{"formula": "Ba3Sr13Zr5Zn4Ir", "sg": "P4/mmm", "xc": "ML-DFT-r2SCAN", "shear modulus μ [GPa]": 13}
{"formula": "Ta5SiC4", "sg": "P63/mmc", "xc": "ML-DFT-r2SCAN", "shear modulus μ [GPa]": 152}